Calculated results with some random noise added

At the approximate HSE06 hybrid DFT level, a pair made of a sulfur dopant on an oxygen site and a magnesium dopant on a hafnium site in monoclinic HfO2 [P21/c, No. 14] (remark: Mg_Hf–S_O(+4) may not be converged) shows a transition level above valence band (+4/+2) of 1.67 eV.

At the approximate HSE06 hybrid DFT level, Si on Zn's site next to a vacancy of Zn in wurtzite ZnO [P63mc] shows a binding energy (positive if they attract) (between neutral defects) of 5.18 eV.